Ce1 Cr3 K2 O9 Rb3 (P1, no. 1) was studied in ML-HSE06, where its predicted energy gap equals 2.8 eV. Within an ML model of a learned potential, amorphous La51Ge37Ti12 oxynitride with 40% N is found to have a density ρ of 5.4 g/cm^3. Within ML-r²SCAN+rVV10, P63/mmc Ti3Al(20-21) on Pnma SrSnO3(010), fit 4 (remark: this method failed a lab check) is found to have a work per unit area to separate the interface into two free surfaces of 4.2 J/m². Within ML-r²SCAN, the (11-28) As2 Ca1 Gd1 Rh2 surface (P6_3/mmc, no. 194) is found to have a work function φ of 3.8 eV. Within ML-r²SCAN+rVV10, H10C10N7ClO6 (Fdd2, no. 43) is found to have a m_h* of 9 m_e. Within an ML model of a dielectric-dependent hybrid + spin-orbit coupling, AgTa0.75Nb0.25O3/Ba0.5Sr0.5HfO3 on La0.5Y0.5Sc0.5Lu0.5O3(001) (remark: this method failed a lab check) is found to have a valence band offset (AgTa0.75Nb0.25O3 relative to Ba0.5Sr0.5HfO3) of 1.0 eV. Ge1 Ir1 Ta14 (P4/mmm, no. 123) was studied in ML-r²SCAN, where its Drude plasma frequency equals 4.9 eV. Within ML-r²SCAN, Br1 Mo2 Na3 O7 (P6_3/mmc, no. 194) (remark: without LO-TO splitting) is found to have a top zone-centre optical mode of 991 cm-1.